Estimates, from a fitted model

# ML-estimated heat of formation [eV/atom]; ML-estimated total thermal conductivity [W/(m K)]; ML-estimated Debye temperature [K]; ML-estimated polycrystalline shear modulus [GPa]
SnH$_2$N$_2$ is -0.04, 13.8, 375, 31.2
BaZrSe3 is -1.89, 0.79, 223, 27.0
MgSe2 is -0.99, 2.87, 300, 31.1
ZnTeO$_4$ (P2/c) is -1.39, 9.1, 465, 70
HoHf3H15 is -0.39, 6.6, 433, 54
N2Na8O is -0.39, 2.58, 346, 16.0
LiFeS$_2$ is -0.92, 7.7, 294, 15.6
neodymium dioxide (NdO$_2$) is -3.24, 4.62, 412, 64